Estimates, from a fitted model

# ML-estimated E_g [electronvolts]; ML-estimated volume per atom V₀ [Å³]
triclinic AgK2PS4 (No. 2): 2.73 25.4
GaAlTe4Mn: 1.77 30.7
Al2K3As3S12: 2.45 25.6
Na2TeBr6: 2.29 32.0
CoSb2MoO7: 2.29 14.50
Ba3GeAs2Se8: 1.40 29.3
CaHoS3: 2.71 23.4
RbCl3: 3.30 29.8
cubic Cd0.96Zn0.04S (No. 216): 2.44 24.7
cubic Cs2NaSb0.08In0.92Cl6 (No. 225): 4.12 29.5
CsNa2N0.5Sb0.5: 0.73 29.3
CuAl2AgTe4: 2.15 28.3
Mg1.8Fe1.2O4: 1.64 10.25
TbAsO3: 3.76 13.74
Sn3LiK6I13Br6: 1.53 38.8
TlSbP2S6: 2.30 24.4
MnK2SrS4: 1.60 25.7
rhombohedral Al0.92Gd0.08BO3 (No. 167): 6.85 8.42
RbLa3Te5: 1.55 37.4
In4AlCsS8: 2.68 25.6
monoclinic Rb3GdAs2S8 (No. 15): 2.28 28.9
MgC3O4H5S (P21/c): 4.81 10.54
Gd1.99Ba0.01O2S: 4.66 17.20
RbY0.92In0.08Te2O6: 3.63 17.90